# ML estimates for possibly hypothetical materials (not calculations)

1. CdCu2Br4 (I-42m): ML-r2SCAN+rVV10 shifted to the HSE06 gap birefringence at 589 nm 0.028
2. CaCu3P4O14 (P2_1/c): ML-r2SCAN shifted to the HSE06 gap birefringence at 589 nm 0.065
3. K2U7O22 (Pbam): ML-r2SCAN shifted to the HSE06 gap with spin–orbit coupling birefringence at 589 nm 0.052
4. RhAl2Tm3O9 (P-3m1): ML-r2SCAN shifted to the HSE06 gap birefringence at 589 nm 0.0231
5. Sr2Te3 (C2/m): ML-r2SCAN+rVV10 shifted to the HSE06 gap birefringence at 589 nm 1.63
6. FrNa2AsO4 (I-42m): ML-r2SCAN shifted to the HSE06 gap birefringence at 589 nm 0.0052
7. CHN5O3 (Cc): ML-r2SCAN+rVV10 shifted to the HSE06 gap birefringence at 589 nm 0.29
8. HfGeSe4 (Cmc2_1): ML-r2SCAN+rVV10 shifted to the HSE06 gap birefringence at 589 nm 0.57
9. In2Rb2SbAsO (P2_1/c): ML-r2SCAN+rVV10 shifted to the HSE06 gap birefringence at 589 nm 0.97
10. VPa3Li4K8Se16 (C2/m): ML-r2SCAN+rVV10 shifted to the HSE06 gap birefringence at 589 nm 0.41
11. C7H18Br2N4OPdMo (P-1): ML-r2SCAN+rVV10 shifted to the HSE06 gap birefringence at 589 nm 0.187
12. Ni3Mn2NbP6O24 (P1): ML-r2SCAN+U shifted to the HSE06 gap birefringence at 589 nm 0.56
13. Cs2TaOCl5 (I4mm): ML-r2SCAN+rVV10 shifted to the HSE06 gap birefringence at 589 nm 0.039
14. Fe4VUK8O16 (P1): ML-r2SCAN+U shifted to the HSE06 gap birefringence at 589 nm 0.046
15. Pb4Th3Se9S (Cmmm): ML-r2SCAN+rVV10 shifted to the HSE06 gap birefringence at 589 nm 0.125
16. TaYO4 (P2/c): ML-r2SCAN+U birefringence at 589 nm 0.109